These calculated values have been blurred a little, so none is exact.

Applied to titanium-vacancy-assisted migration of titanium-site tantalum in titanium disilicide (Fddd, C54), approximate r2SCAN meta-GGA gives the 3D migration barrier as about 4.30 eV.
As for rhodium-vacancy-assisted migration of rhodium-site indium in rhodium (Fm-3m, fcc), the formation energy of a vacancy with approximate r2SCAN meta-GGA comes out at about 1.9 eV.
Approximate HSE06 hybrid DFT predicts the ε(+/0) − E<sub>v</sub> for a pair made of a vacant oxygen site and an aluminum dopant on a silicon site in zircon-type ZrSiO<sub>4</sub> to be 3.77 eV.
Checked the approximate HSE06 hybrid DFT complex binding energy (positive if bound) for neutral defects for a pair made of hydrogen at an interstitial site and a silicon dopant on an aluminum site in rhombohedral lanthanum aluminate and got 2.57 eV.
The approximate PBE0 prediction for the ε(0/-) − E<sub>v</sub> of a pair made of a tungsten dopant on a hafnium site and a carbon dopant on an oxygen site in HZO (Pc, an ordered alloy) is 4.93 eV.
When B_Ge at the a-Ti<sub>0.50</sub>(Si,Ge)0.50/Si<sub>0.5</sub>Ge<sub>0.5</sub> contact (plane 3, site 3, 2 Ge + 2 Si neighbours, sample 3) is treated with approximate r2SCAN (VASP, unrelaxed, k points: 4), the segregation energy E<sub>seg</sub> from the bulk is about -0.24 eV.
Approximate r2SCAN meta-GGA | Y in Ru at 700 K | grain-boundary segregation free energy ΔG<sub>seg</sub> | about -1.19 eV
Checked the approximate r2SCAN (Ansatz, on a learned potential's structure, mesh ang: 32) segregation energy per defect for a Σ9(221) boundary in molybdenum with sulfur segregated to interstitial site 2 and got about -2.98 eV.
Applied to MnTc on amorphous ZrO2 (remark: a learned potential made the glass), approximate r2SCAN meta-GGA gives the work of separation with slabs frozen at the interface geometry as 2.64 J/m².
Approximate r2SCAN (VASP, on a learned potential's structure, cutoff ev: 450, grain ang: 16, mesh ang: 32, relaxed ang: 11, semicore: True) puts the segregation energy per defect for a Σ = 3 (111) boundary in molybdenum with the atom at its crowded site removed at -3.3 eV.
In the case of B in place of Ge or Si at the interface of Si0.75Ge0.25 on Si(110) (1.19×10¹⁴ per cm²) (remark: the alloy is an ordered stand-in), the energy for Si-site substitution in the Si<sub>0.75</sub>Ge<sub>0.25</sub> interior with respect to the main interfacial site from approximate r2SCAN meta-GGA is about 0.00 eV.
The value we adopt for the approximate HSE06 hybrid DFT complex binding energy (positive if bound) for neutral defects of a pair made of a tin dopant on a zinc site and a silver dopant on a zinc site in wurtzite zinc oxide is 2.40 eV.
Approximate r2SCAN+rVV10 with HSE06 band edges | Li<sub>3</sub>PO<sub>4</sub>(100) with a BiTaO<sub>4</sub>(100) overlayer | conduction band discontinuity ΔE<sub>c</sub> (positive if higher in BiTaO<sub>4</sub>) | about -2.52 eV
Checked the approximate r2SCAN meta-GGA upper limit of the migration energy for three-dimensional diffusion for Pd migration by the vacancy mechanism in Ti (P63/mmc, hcp, on Ti's site, paired with a vacancy of Ti) and got 1.01 eV.
The segregation energy E<sub>seg</sub> from the bulk obtained with approximate r2SCAN (Ansatz, on VASP's structure) for C in a void of the film (site 1, with 3 Si as neighbours) at a contact of amorphous Co0.50Si0.50 on Si, sample 1 is about -0.66 eV.
Within approximate r2SCAN meta-GGA, the ε(5+/2+) − E<sub>v</sub> for a pair made of a hafnium dopant on an indium site and a carbon dopant on an oxygen site in bixbyite indium oxide (remark: the host may rearrange around C_O–Hf_In(+5); C_O–Hf_In(+5) may not be converged; C_O–Hf_In(+2) has rearranged away from the named sites) comes to about 2.03 eV.
Using approximate r2SCAN+rVV10 with HSE06 band edges, we find that the conduction band discontinuity ΔE<sub>c</sub> (positive if higher in ZrSSe) for ZrSSe/PtTe<sub>2</sub> bilayer (remark: unreliable, as it has next to no gap) is -0.78 eV.
The grain boundary segregation energy for the lowest-energy site that approximate r2SCAN meta-GGA assigns to rhenium in nickel at 450 K is about -0.09 eV.
